Approximate values from a learned model for real and hypothetical materials.

ML-r2SCAN+rVV10 gives Ba2Nb5O9(001) [P4/mmm] grown on Fe2B(001) [I4/mcm] (remark: this method failed a lab check) a work of separation W_sep of 2.17 J/m2.
ML-r2SCAN+rVV10 gives the (10-12) surface of Ba2AgPSe (space group P63/mmc) a surface energy σ of 0.77 J/m2.
ML-r2SCAN+rVV10 predicts that La10Si8O3(10-10) [P6/mmm] grown on TiGa3(112) [I4/mmm] (remark: this method failed a lab check) has a work of separation W_sep of 2.00 J/m2.
ML-DFT-r2SCAN predicts that monoclinic Hf3Ag8MoSeO15 (space group C2/c) has an ion-clamped dielectric constant of 5.93.
ML-r2SCAN with hybrid band edges gives amorphous Si0.6Hf0.4O1.45N0.36 on monolayer WS2 (remark: a learned potential made the glass; this method failed a lab check) a conduction band offset (Si0.6Hf0.4O1.45N0.36 relative to WS2) of 1.92 eV.
ML-DFT-r2SCAN predicts that the (001) face of orthorhombic hafnium molybdenum rhenium nitride HfMoRe2N6 (space group C222_1) has an IP of 3.06 eV.
ML-DFT-r2SCAN predicts that Rh2Zn11 (space group I-43m) has a predicted band gap of 0.00 eV.
ML-RPBE predicts that the (0001) face of rhombohedral calcium yttrium bismuth oxide Ca2YBiO6 (space group R-3) has a nitrogen adsorption energy calculated with the RPBE functional of 2.26 eV.
ML-r2SCAN+rVV10 gives bilayer RbSiS (remark: this method failed a lab check) an ideal work of separation of 0.258 J/m2.
ML-DFT-r2SCAN predicts that a-B0.88Bi0.12O0.18N0.88 (remark: a learned potential made the glass) has a static relative permittivity of 7.44.
ML-r2SCAN+rVV10 gives a Ga(010)/zinc blende-structured BN(110) stack (remark: this method failed a lab check) a work of separation W_sep of 0.84 J/m2.
ML-r2SCAN+rVV10 gives Cs4CaZrBeI12 (space group Amm2) a predicted band gap of 2.12 eV.
ML-DFT-r2SCAN gives MnPdF6 (space group P-1) (at 300 K) a κ_L (isotopically pure) of 6.2 W m-1 K-1.
ML-r2SCAN+D3 gives a-Se60Sb30Si7Ga3 (remark: a learned potential made the glass) an energy of formation per atom of -0.26 eV atom⁻¹.
ML-DFT-HSE06 predicts that the (103) face of orthorhombic barium yttrium oxide BaY2O4 (space group Pnma) (from the bulk band edges) has an IP of 5.55 eV.
ML-DFT-r2SCAN gives trigonal BaNi(TeO4)2 (space group P-3m1) a predicted band gap of 1.96 eV.
ML-DFT-r2SCAN gives CsH (space group P2/m) a static relative permittivity of 8.6.
ML-r2SCAN+rVV10 predicts that the (103) face of tetragonal Ca16InAg3Hg20 intermetallic (space group I4/mmm) has a surface energy σ of 0.84 J/m2.
ML-DFT-HSE06 predicts that triclinic Ag2B5O9Cl·H2O (space group P1) has a predicted band gap of 4.32 eV.
ML-r2SCAN+rVV10 predicts that a Rh(111)/Si-terminated V3Si(111) stack (remark: this method failed a lab check) has a work of separation W_sep of 4.94 J/m2.
ML-DFT-r2SCAN predicts that rhombohedral Hf2TaW3 intermetallic (space group R-3m) has a formation energy from the elements of -0.12 eV atom⁻¹.
ML-DFT-r2SCAN predicts that the (1-10) face of triclinic CoCuSnBr3F3 (space group P1) has an IP of 5.84 eV.
ML-r2SCAN+rVV10 with HSE06 band edges gives a Sr(111)/Sr-terminated SrHfO3(101) stack a Schottky barrier height for electrons of 1.26 eV.
ML-r2SCAN+rVV10 gives a-As76Se24 (remark: a learned potential made the glass) a ΔE_form of 0.06 eV atom⁻¹.
ML-DFT-HSE06 predicts that amorphous Sb88Al12 oxide (remark: a learned potential made the glass) has a predicted bandgap with tail states of 3.50 eV.
ML-DFT-r2SCAN gives orthorhombic thorium iridium carbide ThIrC2 (space group Amm2) an ω_p of 3.10 eV.
ML-DFT-r2SCAN gives Rh and N on each other's sites in LaRh2Si2N (space group I4/mmm) (charge: 0) an energy cost of swapping two nearby atoms of 1.66 eV.
ML-DFT-r2SCAN predicts that monoclinic calcium nickel hydride Ca2NiH4 (space group C2/c) has an electron effective mass m* of 1.03 mₑ.
ML-DFT-r2SCAN gives a-GeO2-SnO2 (molar ratio 76:24) (remark: a learned potential made the glass) a static relative permittivity of 7.7.
ML-DFT-HSE06 predicts that tetragonal potassium manganese sulfide KMnS2 (space group I-4m2) has a predicted band gap of 0.00 eV.
ML-r2SCAN+rVV10 gives CaF2(111) [Fm-3m] grown on BaSe3(100) [P-42_1m] (remark: this method failed a lab check) a work of separation W_sep of 0.33 J/m2.
ML-DFT-r2SCAN predicts that Ti4WO11 (space group P21/m) has an ion-clamped dielectric constant of 5.97.